All values below are estimates from a machine-learned model of what the named method would give, not calculations or measurements. Some random noise has been added.

The estimated HSE06 prediction for the complex binding energy for neutral pair from neutral constituents (energy cost of separating the pair) of the Sc_Ga–Cl_P complex in 3C-GaP is 0.94 eV.
Estimated interfacial segregation energy for one Zr atom in an interstitial position where Sc meets Si(001) (remark: an idealized interface) (estimated r2SCAN): about -1.4 eV.
The estimated r²SCAN+rVV10 number for the relaxed work of separation (impurity left on the energetically preferred surface) of the Au(111)/SrMoO4(001) stack with Cl at a coverage of 0.80 ML between the layers (remark: this method failed a lab check: a work of adhesion's change between two substrates) is 0.5 J m-2.
Estimated HSE06 complex binding energy (neutral defects, > 0 is attractive) for the Mn_Zn–V_Se pair in cubic zinc monoselenide: 1.0 eV.
With exchange and correlation described by estimated r²SCAN+rVV10, the impurity-modified work of separation for Rh(111) bonded to LiF(110) with 3.8e14 Si atoms per square centimetre in between (remark: this method failed a lab check: a work of adhesion's change between two substrates) is 0.85 J m-2.
